{"compound": "LaYTe3", "space_group": "Cmcm", "system": "substitutional Tm impurity at the Te site (Tm_Te)", "method": "ML-HSE", "remark": "further charges may be stable; 4f levels left out", "donor level (+/0) above E_v [eV]": 0.44}
{"compound": "SrScInO4", "space_group": "Pca21", "system": "O monovacancy (V_O)", "method": "ML-DD-RSH-CAM", "remark": "further charges may be stable", "donor level (+/0) above E_v [eV]": 3.95}
{"compound": "MnH3C7O3", "space_group": "P-1", "system": "substitutional N impurity at the O site (N_O)", "method": "ML-HSE", "remark": "further charges may be stable", "donor level (+/0) above E_v [eV]": 0.12}
{"compound": "BaCu2Sn2AsP5", "space_group": "P-1", "system": "Sn monovacancy (V_Sn)", "method": "ML-r2SCAN with HSE06 band edges", "remark": "further charges may be stable", "donor level (+/0) above E_v [eV]": 0.16}
{"compound": "TlVO(SO4)2", "space_group": "P212121", "system": "F on O's site", "method": "ML-r2SCAN with HSE06 band edges", "remark": "further charges may be stable", "donor level (+/0) above E_v [eV]": 1.66}
{"compound": "Sb2S3", "space_group": "P-1", "system": "substitutional O impurity at the Sb site (O_Sb)", "method": "ML-r2SCAN+rVV10 with HSE06 band edges", "remark": "further charges may be stable", "donor level (+/0) above E_v [eV]": 0.77}
{"compound": "BaSr2As2", "space_group": "P-3m1", "system": "W on As's site", "method": "ML-HSE", "remark": "further charges may be stable", "donor level (+/0) above E_v [eV]": 0.89}
{"compound": "Hg2GeO4", "space_group": "Fddd", "system": "Sb on Ge's site", "method": "ML-r2SCAN+rVV10 with HSE06 band edges", "remark": "further charges may be stable", "donor level (+/0) above E_v [eV]": 2.26}
{"compound": "Cu2CdGeTe2O2", "space_group": "C2", "system": "substitutional Cr impurity at the Cu site (Cr_Cu)", "method": "ML-r2SCAN+rVV10 with HSE06 band edges", "remark": "further charges may be stable", "donor level (+/0) above E_v [eV]": 0.50}
{"compound": "RaZrV2O8", "space_group": "P-3m1", "system": "substitutional S impurity at the O site (S_O)", "method": "ML-HSE", "remark": "further charges may be stable", "donor level (+/0) above E_v [eV]": 1.64}
{"compound": "InNbO4", "space_group": "P2/c", "system": "W on Nb's site", "method": "ML-r2SCAN with HSE06 band edges", "remark": "further charges may be stable", "donor level (+/0) above E_v [eV]": 3.90}
{"compound": "Ba4Th3ZrAl6Ga2O24", "space_group": "P-1", "system": "substitutional N impurity at the O site (N_O)", "method": "ML-HSE", "remark": "further charges may be stable", "donor level (+/0) above E_v [eV]": 1.29}
{"compound": "CsBiF4", "space_group": "P21/m", "system": "F interstitial (F_i)", "method": "ML-HSE", "remark": "further charges may be stable", "donor level (+/0) above E_v [eV]": 0.98}
{"compound": "ZnGa2O4", "space_group": "Fd-3m", "system": "substitutional Si impurity at the Ga site (Si_Ga)", "method": "ML-DD-RSH-CAM", "remark": "further charges may be stable", "donor level (+/0) above E_v [eV]": 5.93}
{"compound": "CaBi2O4", "space_group": "C2/m", "system": "substitutional Cl impurity at the O site (Cl_O)", "method": "ML-r2SCAN with HSE06 band edges", "remark": "further charges may be stable", "donor level (+/0) above E_v [eV]": 2.93}
{"compound": "MgCaS2", "space_group": "I-42d", "system": "antisite Ca on the Mg sublattice (Ca_Mg)", "method": "ML-r2SCAN with HSE06 band edges", "remark": "further charges may be stable", "donor level (+/0) above E_v [eV]": 0.40}
{"compound": "TlAgTe", "space_group": "Pnma", "system": "substitutional Sr impurity at the Ag site (Sr_Ag)", "method": "ML-HSE", "remark": "further charges may be stable", "donor level (+/0) above E_v [eV]": 1.09}
{"compound": "ZnWO4", "space_group": "P2/c", "system": "interstitial H", "method": "ML-r2SCAN with HSE06 band edges", "remark": "further charges may be stable", "donor level (+/0) above E_v [eV]": 3.92}
{"compound": "GeO2", "space_group": "P3121", "system": "substitutional N impurity at the O site (N_O)", "method": "ML-HSE", "remark": "further charges may be stable", "donor level (+/0) above E_v [eV]": 1.42}
{"compound": "Ba4Hf3O10", "space_group": "I4/mmm", "system": "V on Hf's site", "method": "ML-DD-RSH-CAM", "remark": "further charges may be stable", "donor level (+/0) above E_v [eV]": 1.92}
{"compound": "ordered Hg0.25Cd0.75S", "space_group": "P-43m", "system": "substitutional Er impurity at the Cd site (Er_Cd)", "method": "ML-HSE", "remark": "further charges may be stable; 4f levels left out", "donor level (+/0) above E_v [eV]": 1.65}
{"compound": "Cd2BeTe3", "space_group": "Cc", "system": "interstitial Cd", "method": "ML-r2SCAN+rVV10 with HSE06 band edges", "remark": "further charges may be stable", "donor level (+/0) above E_v [eV]": 1.35}
{"compound": "Cs6WAs4", "space_group": "P-43m", "system": "O on As's site", "method": "ML-r2SCAN with HSE06 band edges", "remark": "further charges may be stable", "donor level (+/0) above E_v [eV]": 0.87}
{"compound": "LuVO4", "space_group": "I41/amd", "system": "Cl on O's site", "method": "ML-r2SCAN with HSE06 band edges", "remark": "further charges may be stable", "donor level (+/0) above E_v [eV]": 3.17}
{"compound": "GeSe", "space_group": "Pnma", "system": "substitutional Sn impurity at the Ge site (Sn_Ge)", "method": "ML-DD-RSH-CAM", "remark": "further charges may be stable", "donor level (+/0) above E_v [eV]": 0.09}
{"compound": "V2O3(MoO4)2", "space_group": "C2/c", "system": "O interstitial (O_i)", "method": "ML-r2SCAN with HSE06 band edges", "remark": "further charges may be stable", "donor level (+/0) above E_v [eV]": 1.78}
{"compound": "MgMoO4", "space_group": "P2/c", "system": "Mo interstitial (Mo_i)", "method": "ML-r2SCAN with HSE06 band edges", "remark": "further charges may be stable", "donor level (+/0) above E_v [eV]": 3.24}
{"compound": "SrCaSi", "space_group": "Pnma", "system": "substitutional P impurity at the Si site (P_Si)", "method": "ML-HSE", "remark": "further charges may be stable", "donor level (+/0) above E_v [eV]": 0.85}
{"compound": "Bi3S5", "space_group": "P1", "system": "N on S's site", "method": "ML-HSE", "remark": "further charges may be stable", "donor level (+/0) above E_v [eV]": 0.37}
{"compound": "Nd2NbVO8", "space_group": "C2/m", "system": "Zr on Nd's site", "method": "ML-HSE", "remark": "further charges may be stable; 4f levels left out", "donor level (+/0) above E_v [eV]": 3.26}
{"compound": "CsNaTe", "space_group": "P4/nmm", "system": "substitutional Mg impurity at the Na site (Mg_Na)", "method": "ML-HSE", "remark": "further charges may be stable", "donor level (+/0) above E_v [eV]": 2.89}
{"compound": "Sr4AgAuO6", "space_group": "Cmcm", "system": "Ag on Sr's site", "method": "ML-r2SCAN with HSE06 band edges", "remark": "further charges may be stable", "donor level (+/0) above E_v [eV]": 0.27}